# Learned estimates of DFT results for known or invented materials (not calculations)

Calculations on Hf3Ti2Ga3 (space group P63/mcm) with ML-r2SCAN, quasi-harmonic to first order yield a r²SCAN orientation-averaged coefficient of linear thermal expansion at room temperature of 8.3 10⁻⁶/K. Calculations on CuNbTe2 (space group P21/m) with ML-r2SCAN, quasi-harmonic to first order yield a r²SCAN orientation-averaged coefficient of linear thermal expansion at room temperature of 14.0 10⁻⁶/K. With ML-r2SCAN, we obtain for P2Te2O9 (space group Cc) an orientation-averaged linear expansion coefficient α(300 K) of 9.2 10⁻⁶/K. Calculations on LaNi2S2 (space group P4/nmm) with ML-r2SCAN, quasi-harmonic to first order yield a r²SCAN orientation-averaged coefficient of linear thermal expansion at room temperature of 15.6 10⁻⁶/K.